Machine-learning estimates, not calculations

crystal  method  remark  work of separation [J/m²]
Co(0001)/NaCl(110) interface  surrogate r²SCAN+rVV10  this method failed a lab check: a work of adhesion's change between two substrates  0.62
α-MoGe2(001)/B2 VTc(110) interface  surrogate r²SCAN+rVV10  -  4.12
La(111) on Si3N4(10−10) (α-silicon nitride structure)  surrogate r²SCAN+rVV10  this method failed its lab check  3.4
P4/mcc TaTe4(100) on I-4 Ni3P(110)  surrogate r²SCAN+rVV10  -  1.01